Estimated by a model fitted to DFT

- ScNiBi (110)/arsenic triselenide (010) stack: surrogate r2SCAN+rVV10 work of separation 1.22 J/m²